Properties predicted by machine learning for possibly hypothetical materials (not first-principles results):

At the ML-r2SCAN+rVV10 level, Sc3BSe6 (Pnma) (remark: without LO-TO splitting) shows a highest zone-center phonon frequency of 599 cm-1.

At the ML-r2SCAN+rVV10 level, RbCs2Ag3As2 (I-4m2) shows a bulk modulus of 24 GPa.

According to ML-r2SCAN meta-GGA, Zr3Er2CS2 (P3m1) has a shear modulus of 69 GPa.

At the ML-r2SCAN+rVV10 level, a stack of two Lu2SeS2 monolayers (remark: this method failed a lab check) shows a work of separation of 0.29 J/m².

According to ML-HSE06 with spin–orbit coupling, In0.25Ga0.75P0.375Sb0.625/InGaP (In content 93.75%), strained to GaAs (001) (remark: this method failed a lab check) has a hole barrier from the first layer into the second of 1.1 eV.

According to ML-r2SCAN meta-GGA, the (001) surface of TaBeP (Pnma) has a work function of 4.4 eV.

According to ML-r2SCAN+rVV10, the Cu(111)/monolayer WS2 junction has a unrelaxed work of separation of 0.8 J/m².

At the ML-r2SCAN+rVV10 level, amorphous Sn74Ni17Ga9 oxide (remark: a learned potential made the glass) shows a Young's modulus of 128 GPa.

According to ML-r2SCAN meta-GGA, Ti3MoPd2 (Cmmm) has a plasma frequency of 3.5 eV.

At the ML-HSE06 hybrid DFT level, C14H20CaO2 (I-4m2) shows an estimated band gap of 5.5 eV.

At the ML-r2SCAN+U and HSE06 level, Cs2Sb2(O2)F10 (P2/m) shows a static dielectric constant of 5.1.

According to ML-r2SCAN meta-GGA, NbAl6Cr (P63/mmc) has a phonon-limited resistivity at 300 K of 34 μΩ cm.

According to ML-r2SCAN+rVV10 with HSE06 band edges, V_In in InGa2Se4 (P6322) (Δμ at the growth limit of lowest defect ΔHf) (remark: further charges may be stable) has a formation energy with Fermi level in mid gap of 0.5 eV.

At the ML-HSE06 hybrid DFT level, ScNi2Ge (P4/nbm) shows an estimated band gap of 0.0 eV.

At the ML-r2SCAN meta-GGA level, the (010) facet of Ba2MgMoO6 (P21/c) shows an ionization energy of 5.7 eV.

According to ML-r2SCAN meta-GGA, HfSi2 on Ga2AsP(001) has an interface energy of 0.2 J/m².